Surrogate-model predictions

{"compound": "film of thallium chloride (100) (Pm-3m) on RbNdO2(0001) (R-3m)", "method": "ML-predicted r2SCAN+rVV10", "ideal work of separation (W_sep) [J m⁻²]": 0.44}
{"compound": "film of trititanium aluminide (10-10) (P63/mmc) on YbPd(110) (Pm-3m)", "method": "ML-predicted r2SCAN+rVV10", "ideal work of separation (W_sep) [J m⁻²]": 2.97}
{"compound": "film of lead(111) on cadmium fluoride (110) (fluorite type)", "method": "ML-predicted r2SCAN+rVV10", "remark": "this method failed a lab check: a work of adhesion's change between two substrates", "separation work [J m⁻²]": 0.65}
{"compound": "film of thorium(100) (Fm-3m) on zinc gallate (100) (Fd-3m)", "method": "ML-predicted r2SCAN+rVV10", "remark": "this method failed a lab check: work of separation", "ideal work of separation (W_sep) [J m⁻²]": 3.36}
{"compound": "film of cadmium tin arsenide (110) (I-42d) on barium triselenide (100) (P-421m)", "method": "ML-predicted r2SCAN+rVV10", "ideal work of separation (W_sep) [J m⁻²]": 0.57}
{"compound": "film of KErS2(0001) (R-3m) on silicon nitride (0001) (P63/m)", "method": "ML-predicted r2SCAN+rVV10", "ideal work of separation (W_sep) [J m⁻²]": 0.86}
{"compound": "film of zinc indium telluride (100) (I-4) on lead zirconate (001) (Pbam)", "method": "ML-predicted r2SCAN+rVV10", "ideal work of separation (W_sep) [J m⁻²]": 0.42}
{"compound": "film of YIr2(110) (Fd-3m) on Ti2AlN(0001) (P63/mmc)", "method": "ML-predicted r2SCAN+rVV10", "ideal work of separation (W_sep) [J m⁻²]": 5.13}
{"compound": "Imma Zn2SnO4(100) [spinel (110)] on I-42d CuInTe2(110)", "method": "ML-predicted r2SCAN+rVV10", "ideal work of separation (W_sep) [J m⁻²]": 1.05}
{"compound": "film of HZO(101) (P-1) [baddeleyite (-101)] on calcium magnesium nitride (10-11) (P-3m1)", "method": "ML-predicted r2SCAN+rVV10", "ideal work of separation (W_sep) [J m⁻²]": 1.72}
{"compound": "film of SrGd2O4(001) (Pnma) on strontium molybdate (101) (I41/a)", "method": "ML-predicted r2SCAN+rVV10", "ideal work of separation (W_sep) [J m⁻²]": 0.97}
{"compound": "film of RbErO2(10-14) (R-3m) on RbSmS2(10-14) (R-3m)", "method": "ML-predicted r2SCAN+rVV10", "ideal work of separation (W_sep) [J m⁻²]": 0.65}
{"compound": "P4/nmm ZrSiSe(001) on I-4 ZnIn2Se4(001)", "method": "ML-predicted r2SCAN+rVV10", "remark": "this method failed a lab check: work of separation", "ideal work of separation (W_sep) [J m⁻²]": 0.32}
{"compound": "film of TmTl(100) (Pm-3m) on calcium fluoride (110) (Fm-3m)", "method": "ML-predicted r2SCAN+rVV10", "remark": "this method failed a lab check: work of separation", "ideal work of separation (W_sep) [J m⁻²]": 1.24}
{"compound": "film of Nb2Se(100) (C2/m) on rubidium hexachloroplatinate (111) (Fm-3m)", "method": "ML-predicted r2SCAN+rVV10", "remark": "this method failed a lab check: work of separation", "ideal work of separation (W_sep) [J m⁻²]": 0.92}
{"compound": "film of beryllium(10-11) (P63/mmc) on cadmium silicon arsenide (110) (I-42d)", "method": "ML-predicted r2SCAN+rVV10", "remark": "this method failed a lab check: work of separation", "ideal work of separation (W_sep) [J m⁻²]": 1.38}
{"compound": "film of osmium(0001) on calcium carbonate (10−14) (calcite type)", "method": "ML-predicted r2SCAN+rVV10", "remark": "this method failed a lab check: a work of adhesion's change between two substrates", "separation work [J m⁻²]": 0.9}
{"compound": "film of TiRu(100) (Pm-3m) on V2GaC(10-10) (P63/mmc)", "method": "ML-predicted r2SCAN+rVV10", "ideal work of separation (W_sep) [J m⁻²]": 3.38}
{"compound": "Cmcm CaAg(010) on C2/m HgCdO2(11-1)", "method": "ML-predicted r2SCAN+rVV10", "remark": "this method failed a lab check: work of separation", "ideal work of separation (W_sep) [J m⁻²]": 2.42}
{"compound": "V(110) on Ta3N5(011) (pseudobrookite structure)", "method": "ML-predicted r2SCAN+rVV10", "remark": "this method failed its lab check", "separation work [J m⁻²]": 3.61}
{"compound": "La(111) on ZrO2(100) (polar orthorhombic hafnia structure)", "method": "ML-predicted r2SCAN+rVV10", "remark": "this method failed a lab check: a work of adhesion's change between two substrates", "separation work [J m⁻²]": 1.8}
{"compound": "film of PdCoO2(01-12) (R-3m) on gold(110) (Fm-3m)", "method": "ML-predicted r2SCAN+rVV10", "ideal work of separation (W_sep) [J m⁻²]": 1.58}
{"compound": "R-3m RbNdO2(10-14) on F-43m ScAuSn(110)", "method": "ML-predicted r2SCAN+rVV10", "ideal work of separation (W_sep) [J m⁻²]": 1.04}
{"compound": "film of CuAu(001) (P4/mmm) on germanium telluride (100) (Fm-3m)", "method": "ML-predicted r2SCAN+rVV10", "remark": "this method failed a lab check: work of separation", "ideal work of separation (W_sep) [J m⁻²]": 1.92}